Estimates, from a fitted model

For each compound: ML-estimated electron effective mass [m₀]; ML-estimated volume per atom [Å³]
BiTiTaO6 (P1), 1.34 12.9
ordered Al₀.₅Ga₀.₅Sb (F-43m), 0.107 29
Ca0.08Sn0.15Cd1.07In1.7O4, 0.224 13.3
Si3Cl5, 1.12 28
MgSnP2, 0.171 25
CsHgSb, 0.084 39
Ge5Bi2Te8, 0.209 29
Pb₀.₅Sn₀.₅Se, 0.077 28
YTeBr (P3m1), 0.78 34
Cd₁.₀₃₅Zn₀.₁₁₅In₁.₇Sn₀.₁₅O₄, 0.216 13.3
LiNdTe₂, 0.398 30
Pb₀.₂₂Sn₀.₇₈Se, 0.115 27
InK₃S₃, 0.367 30
SiSn₀.₉₉In₀.₀₁, 0.169 27
CdFe₂Te₄, 1.41 27
Zn₀.₄Mn₀.₆Te (F-43m), 1.00 30
Mn₀.₈Sn₀.₂Se (Fm-3m), 0.79 23
ordered KZn₀.₅Hg₀.₅Sb₀.₅As₀.₅, 0.063 30
BeCs₄Ho₂N₄, 0.414 24
AgAs₅S₈, 0.79 22
AgSe3ICl12, 3.79 28
Ba₆HNaS₁₃Zr₃, 0.97 26
AlBiO₅Zn₂, 0.55 12.7
CoSb₂.₉₈Se₀.₀₂ (Im-3), 0.53 23
ClI₄InSeTe, 0.64 37
ErSeBr, 0.65 30
In₂SiTe, 0.063 31
DyCrSe3, 0.72 21
GaAs0.98P0.02, 0.057 23
Sr0.83La0.17SnO3, 0.363 13.4
ordered BaTe₀.₅Se₀.₅ (Fm-3m), 0.418 39